At the ML-r2SCAN+rVV10 level, NiSn<sub>4</sub>Se<sub>5</sub> in R-3m shows a reflectance dip wavelength of 522 nm.